Estimated by a model fitted to DFT

Task: estimate the ML-predicted HSE06 result for the nearest-neighbour configuration of one Na atom in an interstitial position and the Be_i defect in monoclinic HfO2 (space group P21/c) (remark: shallow levels aren't counted).
Answer: CBM-referenced depth of ε(+3/+1) 1.61 eV